Predictions of a model fitted to DFT for known or invented materials (not first-principles results)

## Pt2Te3/diamond(110) Schottky junction
ML-r²SCAN with HSE06 band edges results
remark: this method failed a lab check
barrier height Φ_Bn: 3.89 eV